Properties predicted by machine learning for materials that may not exist:

ML-r²SCAN+U+rVV10 shifted to the HSE06 gap run on GaAlCrF6 (space group C2) finished: long-wavelength Δn = 0.0162
ML-r²SCAN+rVV10 shifted to the HSE06 gap run on trigonal RhCdKCl6 (space group #149) finished: long-wavelength Δn = 0.042
ML-r²SCAN+U shifted to the HSE06 gap run on tetragonal OsCrMgO6 (space group #102) finished: long-wavelength Δn = 0.152
ML-r²SCAN+rVV10 shifted to the HSE06 gap run on triclinic C8H8ZnF6N4Sb (space group #2) finished: long-wavelength Δn = 0.31
ML-r²SCAN shifted to the HSE06 gap run on Hf2NiPdSb2 (space group I-42d) finished: long-wavelength Δn = 0.0250
ML-r²SCAN+rVV10 shifted to the HSE06 gap run on monoclinic P6H16Li2Cl4N2 (space group #14) finished: long-wavelength Δn = 0.037
ML-r²SCAN shifted to the HSE06 gap run on orthorhombic DySbS3 (space group #62) finished: long-wavelength Δn = 0.192
ML-r²SCAN+U shifted to the HSE06 gap run on tetragonal CoFr3F5 (space group #140) finished: long-wavelength Δn = 0.0035
ML-r²SCAN shifted to the HSE06 gap run on YScVAsO8 (space group Pm) finished: long-wavelength Δn = 0.112
ML-r²SCAN shifted to the HSE06 gap run on Gd3InO6 (space group Cmc21) finished: long-wavelength Δn = 0.056
ML-r²SCAN shifted to the HSE06 gap run on monoclinic Fe3Lu2Te3Se7 (space group #15) finished: long-wavelength Δn = 0.58
ML-r²SCAN shifted to the HSE06 gap run on Rb7RaLu2B15O30 (space group R32) finished: long-wavelength Δn = 0.0064
ML-r²SCAN shifted to the HSE06 gap run on CaScAuSe4 (space group R3) finished: long-wavelength Δn = 0.42
ML-r²SCAN+U+rVV10 shifted to the HSE06 gap run on trigonal VNbF7 (space group #152) finished: long-wavelength Δn = 0.083
ML-r²SCAN shifted to the HSE06 gap run on Ce3Y2Ho15Te12S18 (space group P63/mmc) finished: long-wavelength Δn = 0.056
ML-r²SCAN shifted to the HSE06 gap run on monoclinic K3TlAs2O5 (space group #8) finished: long-wavelength Δn = 0.073